Predictions of a model fitted to DFT for possibly hypothetical materials.

When a neutral C monovacancy in Ca$_{5}$Ag$_{2}$C (space group I4/mcm) (C-rich) is calculated with ML-r²SCAN, the defect formation energy is 0.38 eV.
When a neutral As vacancy in AlAsS4 (space group I-4) (As-rich) is calculated with ML-r2SCAN+rVV10, the defect formation energy is 2.54 eV.
When a neutral Ge monovacancy in V$_{8}$AlGe$_{2}$ (space group C2/m) (Ge-rich) is calculated with ML-r²SCAN, the defect formation energy is 3.51 eV.
When a neutral Ni monovacancy in ZnNi$_{3}$As$_{5}$ (space group Pnma) (Ni-rich) is calculated with ML-r²SCAN, the defect formation energy is 1.40 eV.
When a neutral S monovacancy in Li$_{15}$Si$_{6}$Sb$_{2}$S$_{25}$ (space group R$\bar{3}$c) (S-rich) is calculated with ML-r²SCAN, the defect formation energy is 0.18 eV.
When a neutral Sb monovacancy in In$_{3}$ScSb$_{4}$ (space group P$\bar{4}$3m) (Sb-rich) is calculated with ML-r2SCAN+rVV10, the defect formation energy is 2.63 eV.
We ran ML-r2SCAN+rVV10 on a neutral S vacancy in Rb2Sb4S7 (space group P-1) (S-rich) and found that its defect formation energy is 1.33 eV.
When a neutral Ga vacancy in ZrTiGa2 (space group P4/mmm) (Ga-rich) is calculated with ML-r²SCAN, the defect formation energy is 2.32 eV.
When a neutral Ba monovacancy in Ba$_{2}$SrO$_{3}$ (space group P$\bar{3}$m1) (Ba-rich) is calculated with ML-r²SCAN, the defect formation energy is 7.31 eV.
We ran ML-HSE06 on a neutral O monovacancy in Ag$_{2}$CaO$_{2}$ (space group C2/c) (O-rich) and found that its defect formation energy is 2.60 eV.
When a neutral Ga vacancy in ScGaPt2 (space group P4/mmm) (Ga-rich) is calculated with ML-r²SCAN, the defect formation energy is 0.89 eV.
We ran ML-r²SCAN on a neutral K monovacancy in K$_{2}$BaBi$_{3}$MnFe$_{5}$O$_{15}$ (space group P$\bar{1}$) (K-rich) and found that its defect formation energy is 2.81 eV.
We ran ML-r²SCAN on a neutral Ca vacancy in CaZnSn (space group P63mc) (Ca-rich) and found that its defect formation energy is 2.15 eV.
When a neutral copper vacancy in Cu2TbTe3 (space group C2/m) (at the Cu-rich extreme) is calculated with ML-r2SCAN+rVV10, the defect formation energy is 0.45 eV.
We ran ML-r²SCAN on a neutral Hf monovacancy in La$_{4}$Hf$_{3}$Zr$_{2}$Ge$_{6}$ (space group F222) (Hf-rich) and found that its defect formation energy is 2.32 eV.
We ran ML-r²SCAN on a neutral C monovacancy in TiV$_{3}$C$_{2}$As$_{2}$ (space group P3m1) (C-rich) and found that its defect formation energy is 1.37 eV.